Estimated by a model fitted to DFT

Compound, Theory, Remark, Work per unit area to separate the interface into two free surfaces [J/m2]
Fm-3m ZrN(100)/Pm-3m BaNbO3(100), ML-r2SCAN+rVV10, -, 1.7
Pmmn Ag3Sn(021) on Pm-3m ScAl3(111), ML-r2SCAN+rVV10, -, 2
Fd-3m TiW(110) [bcc (110)]/I-42d AgGaTe2(110), ML-r2SCAN+rVV10, this method failed a lab check: work of separation, 2.3
Fm-3m MgO(100)/Fm-3m KBr(100), ML-r2SCAN+rVV10, -, 0.3
Fm-3m ScB12(100)/Fd-3m ScNi2(100), ML-r2SCAN+rVV10, -, 4.2
Im-3m K(100)/P21/m Ir4Si5(001), ML-r2SCAN+rVV10, -, 1.3
P-6m2 MoP(10-11)/Cmcm TlI(010), ML-r2SCAN+rVV10, this method failed a lab check: work of separation, 0.9
Fd-3m HfMo2(110)/P4/mmm CoPt(100), ML-r2SCAN+rVV10, -, 5.4
Pmmn Cu3Al(100)/R-3 CaSnF6(01-12), ML-r2SCAN+rVV10, this method failed a lab check: work of separation, 0.5
Fm-3m ScS(100)/P42/mnm RuO2(100), ML-r2SCAN+rVV10, -, 3.1
Pm-3m TmIn3(100) on Fm-3m HfC(100), ML-r2SCAN+rVV10, -, 2.3
P-3m1 SnS2(0001)/Fm-3m Na2Te(111), ML-r2SCAN+rVV10, -, 0.3
Fm-3m Ir(111)/Fm-3m Li2Se(111), ML-r2SCAN+rVV10, this method failed a lab check: work of separation, 1
I4/mmm TiAl3(001)/Pa-3 PtAs2(100), ML-r2SCAN+rVV10, this method failed a lab check: work of separation, 2.8
Pnma CsPbBr3(010)/P-3m1 CaZn2As2(10-11), ML-r2SCAN+rVV10, -, 0.5
Pm-3m ZrRu(100)/Fd-3m MgAl2O4(100), ML-r2SCAN+rVV10, this method failed a lab check: work of separation, 2.8